These calculated values have been blurred a little, so none is exact

## GaN (space group P63mc), As migration by the interstitial mechanism, wurtzite, charge -1
approximate HSE06 results
remark: In r2SCAN a form with the displaced host atom further from the guest, or the host further rearranged, lies up to 0.3 eV below the lowest compact form
rate-limiting migration barrier (within the (0 0 1) plane): 1.68 eV

## Al2O3, N atom at an interstitial site [-3], corundum
approximate HSE06 results
migration barrier (in all three dimensions): 2.6 eV